Ir(111) on TiO2-ended SrTiO3(001) (cubic perovskite structure) by ML-r2SCAN+rVV10 with HSE06 band edges -> electron injection barrier 0.64 eV